a hexagonal InN (11-20)/rhombohedral CaPtF6 (01-12) junction was studied in ML-r²SCAN+rVV10 with HSE06 band edges, where its valence offset (film less substrate) equals 2.39 eV.
W2GaPr2La3O15 (R-3) was studied in ML-DFT (r2SCAN), where its static dielectric constant equals 31.4.
Within ML-r²SCAN+rVV10, Zn0.84Si0.16O0.917N0.162 glass (remark: a learned potential made the glass) is found to have a formation energy of -1.65 eV/atom.
Within ML-r²SCAN+rVV10, a film of Sn (100) on TiAl-terminated antiperovskite-type Ti3AlN (111) (remark: this method failed a lab check) is found to have a work of separation of 2.82 J/m².
Within ML-r²SCAN with hybrid band edges, a-GaLaO3 deposited on single-layer WS2 (remark: a learned potential made the glass; this method failed a lab check) is found to have an electron barrier of 2.33 eV.
Within ML-DFT (r2SCAN), Ir6Cu6Mn2TiHf (Amm2) is found to have a bulk modulus of 213 GPa.
Mg2Ge2SbAs3 (P-1) (at 300 K) was studied in ML-r²SCAN+rVV10, where its isotopically pure lattice thermal conductivity equals 6.3 W/(m K).
Within ML-r²SCAN with HSE06's shift, 86.4SiO2-9.1Al2O3-4.5P2O5 glass (mol%) (remark: a learned potential made the glass; this method failed a lab check) is found to have an estimated Tauc gap of 7.30 eV.